Estimates, from a fitted model

# ML-estimated band gap [electron volts]; ML-estimated thermal conductivity [W/mK]; ML-estimated Debye temperature [kelvins]; ML-estimated atomic volume Ω [Å³]; ML-estimated Young modulus [GPa]
Ca₂SnS₃F₂, 2.41 1.71 322 19.46 69
TaNa₃Se₄, 2.51 0.81 160 26.2 20
P₀.₄Al₀.₆, 1.55 11.7 486 19.57 110
K₆Ta₃.₀₄Nb₀.₉₆S₂₅, 1.98 0.98 204 24.8 27
Li₂B₁.₆Co₂.₄O₇, 1.99 6.5 538 8.84 150
InH₉N₃Br₃, 3.94 1.39 230 13.59 24
Br₆Ca₄O, 6.06 1.03 206 26.7 36
BaTi₄(PO₄)₆, 3.50 2.92 537 12.99 120
Zn₅.₇GaSn₀.₃O₈, 3.08 9.8 434 11.75 130
CsTlGe2S6, 2.65 0.67 180 27.3 29
Nd₃LaS₆, 2.30 1.39 289 24.2 90
Cd0.89Ga0.11O, 2.60 4.38 326 13.52 110
Na₂ZnSi₂S₆ (Fdd2, #43), 3.81 1.31 279 22.4 38
K₂Cr₈S₁₃, 1.10 2.23 355 18.37 90
Sn₂SbS₁.₇Se₀.₃I₃, 1.57 0.486 146 33.1 25
GaBiSe₃, 1.26 0.75 179 27.2 41
Cs₁.₈Rb₀.₂S, 3.20 0.56 124 40.5 17
ErCo9P3Cl12, 1.94 1.54 238 19.88 45
Ce2NF3, 2.60 3.70 369 15.34 130
ordered CaCd₂As₀.₈P₁.₂, 1.23 2.67 290 22.9 90
SrTa₂Bi₁.₈₈B₀.₁₂O₉, 4.05 1.32 364 13.62 150
Cs2Rb0.96K0.04HoV2O8, 3.52 1.48 272 18.68 60
InSnGe₀.₀₃As₀.₉₇Se, 0.44 2.05 184 27.6 45
Rb₁₀Zn₄Si₄S₁₇, 3.88 0.82 198 27.6 26